Estimated by a model fitted to DFT

Crystal & Theory & Work of separation W$_{sep}$ [J m-2] \\
\hline
antiperovskite Sr$_3$BiN (100) on orthorhombic Rh$_2$O$_3$ (100) & ML-estimated r²SCAN+rVV10 & 1.89 \\